| compound | symmetry | case | method | half the trace of the surface stress tensor (tensile positive) [N/m] |
|---|---|---|---|---|
| HfSn2Sr2 | Cm | (110) surface | ML-r²SCAN | 0.49 |